# Approximate values from a learned model for known or invented materials (not first-principles results)

I10 Re1 Y6 [P-1] | ML-r2SCAN+rVV10 | m_e*: 5 m_e
CsSmHBP2O9 [P-1] | ML-DFT-r2SCAN | m_e*: 0.6 m_e
Cd1 K2 Te2 [C2] | ML-r2SCAN+rVV10 | m_e*: 0.25 m_e
Cs1 Li6 Na1 O20 Si8 [Pm] | ML-r2SCAN+rVV10 | m_e*: 0.6 m_e
vacancy-ordered double perovskite Rb₂RuCl₆ | ML-r2SCAN+rVV10 | m_e*: 6 m_e
Ce3 Na1 O12 Rb4 [Im-3m] | ML-DFT-r2SCAN | m_e*: 15 m_e
ZrAsO5 [P212121] | ML-r2SCAN+U | m_e*: 9 m_e
B1 Cs1 K2 O3 [C2] | ML-DFT-r2SCAN | m_e*: 0.5 m_e
Ag2 Cd1 S4 Si1 [I-42m] | ML-r2SCAN, without spin-orbit coupling, over all directions | m_e*: 0.22 m_e
C₄H₅AgS₄O₃ [P2₁] | ML-r2SCAN+rVV10 | m_e*: 5 m_e
Ag2 Be1 O4 Si1 [Pca2₁] | ML-HSE06 with spin-orbit coupling where it matters, over all directions | m_e*: 0.5 m_e
I6 Np1 Rb1 V1 [Imm2] | ML-r2SCAN+U+rVV10 | m_e*: 14 m_e